# Approximate values from a learned model

Calculations on bilayer GeS with ML-r2SCAN+rVV10 (remark: this method failed a lab check) yield a work of separation of 0.461 J/m².
Calculations on a H interstitial (Hᵢ) in YScGa₂N₄ (space group No. 5) (in the growth that favours it most) with ML-r2SCAN with HSE06 band edges (remark: further charges may be stable) yield a formation energy with Fermi level in mid gap of 0.44 eV.
With ML-GW (G0W0 from HSE06), we obtain for RhPSe (space group No. 29) a predicted band gap of 1.70 eV.
Calculations on amorphous Al49Ti38Ta13 oxide with ML-r2SCAN+rVV10 (remark: a learned potential made the glass) yield a density of 4.35 g/cm³.
With an ML model of the study of adsorption in HSE06+D4 (starting from r2SCAN's structures), we obtain for the (210) TaO surface (space group No. 221) an adsorption energy of H2O by HSE06+D4 of -1.15 eV.
Calculations on the (110) surface of Sb12ZrO20 (space group I23) with ML-r²SCAN yield a surface energy of 0.35 J/m².
With ML-r²SCAN, we obtain for Ce(AsO4)I (space group Pmmm) an electronic permittivity of 5.70.
With ML-r²SCAN, we obtain for Li2BiGaS4 (space group P2/c) (remark: without LO-TO splitting) a highest zone-center phonon of 359 cm⁻¹.
Calculations on a NiHf gate on a-HfSiO₄ with ML-r²SCAN (remark: a learned potential made the glass; this method failed a lab check) yield an effective work function of 3.99 eV.
Calculations on amorphous BSiMgOx (B:Si:Mg = 46:43:11) with ML-r2SCAN with HSE06's shift (remark: a learned potential made the glass; this method failed a lab check) yield a predicted Tauc gap of 7.49 eV.
Calculations on the (010) surface of MgHg2Te3 (space group Cc) (from the bulk band edges) with ML-r2SCAN+rVV10 yield an ionization energy of 5.45 eV.
Calculations on La substituting for Ba (La(Ba)) in double perovskite Ba₂ZnMoO₆ with ML-r2SCAN with HSE06 band edges (remark: further charges may be stable) yield a transition level above valence band (+1/0) of 3.11 eV.